Rough figures, taken from calculations and perturbed at random.

For LiI(100) (Fm-3m)/Na3As(0001) (P63/mmc), approximate r2SCAN+rVV10 gives the ideal work of separation as 0.2 J m-2.
Approximate r2SCAN | an interstitial copper atom at the interface of AlAs grown on (001)-oriented GaAs (0.78×10¹⁴/cm²) | energy of segregation to the interface from within AlAs | about -0.03 eV
With exchange and correlation described by approximate HSE06, the highest saddle-point energy for solute jumps for diffusion of the Ga_Si-v_Si complex in SiC (No. 186, 4H, 1- charge state, unpaired electrons: 2) is about 4.96 eV.
Entry for substitutional As on Si site 8 (3 Ti, 1 Ge and 1 Si neighbors) in the amorphous Ti0.50(Si,Ge)0.50 contact layer on Si0.5Ge0.5 (sample 7): approximate HSE06 + SOC segregation energy E_seg from the bulk = -1.44 eV.
Within approximate HSE06, the binding energy (E_F at midgap, positive if bound) for a nearest-neighbor Cl_O–Ca_Al pair in α-Al2O3 comes to 1.3 eV.
For the VBM of Ge relative to Si0.25Ge0.75 of the interface of Ge on Si0.25Ge0.75(001) (remark: the alloy is an ordered stand-in), approximate r2SCAN yields about 0.17 eV.
The table lists the approximate r2SCAN energy of segregation to the interface from within AlN for an interstitial copper atom at the interface of AlN grown on (0001)-oriented GaN (2.85×10¹⁴/cm²) as about -0.63 eV.
In the approximate r2SCAN description of interstitial B (B_i) diffusion in Ir (No. 225, fcc), the migration barrier in all three dimensions is about 2.79 eV.
The approximate HSE06 result for the transition level ε(+2/+1) measured down from the CBM of N on O's site next to N on O's site in Si2N2O (Cmc21) is 6.18 eV.
The predicted VBM of the bottom layer relative to the top layer for PtTeS/arsenene bilayer (remark: this method failed a lab check: barrier for holes), using approximate r2SCAN+rVV10 with HSE06 band edges, is about 0.79 eV.
